Estimates, from a fitted model

# ML-estimated linear thermal expansion coefficient [10⁻⁶/K]; ML-estimated melting point [K]
Fe$_{0.35}$Mn$_{0.65}$ = 14.5 1500
Ni3Sn3.9Ge0.1 (C2/m) = 14.0 1100
AlFeF6 = 18.1 1100
Ag0.75Na0.25F = 28.1 750
ErAlO$_{3}$ = 8.3 2200
TiV2Cu = 10.0 1400
Ba$_{3}$MgTa$_{2}$S$_{9}$ = 14.7 1600
EuFe$_{2}$O$_{4}$ = 8.8 1700
Na$_{14}$Cu$_{2}$O$_{9}$ = 22.3 1200
tetragonal V$_{5}$Ga$_{2}$Si (I4/mcm) = 10.0 1800
NbFeP = 8.3 2100
orthorhombic LiAlS$_{2}$ (Pna2$_{1}$) = 9.0 1500
Fe2N0.598F0.052O0.27 = 15.4 1400
Ta$_{5}$S$_{5}$C$_{2}$ = 8.9 1900
Cs$_{3}$LiMo$_{2}$W$_{2}$O$_{14}$ = 20.6 1000
Sn$_{0.93}$La$_{0.07}$O$_{2}$ = 4.4 2100
Zr$_{4}$Si$_{5}$Ni$_{7}$ = 10.2 1900
Ga$_{4}$Sn$_{3}$O$_{12}$ = 6.5 1800
Mg(ZnAs)2 = 17.3 1400
CaSnF$_{6}$ = 20.8 1200
trigonal Ca$_{5}$Ta$_{4}$O$_{15}$ (P$\bar{3}$c1) = 10.5 2100
Nd$_{3}$O$_{7}$Sb = 9.1 2300
CsZr$_{2}$Te = 17.7 1600
cubic Fe$_{4}$Ge$_{3}$O$_{12}$ (I$\bar{4}$3d) = 5.7 1500